PtSi(111) with a RuAl(110) overlayer by ML-r²SCAN+rVV10 (remark: this method failed a lab check) -> ideal work of separation 3.41 J/m²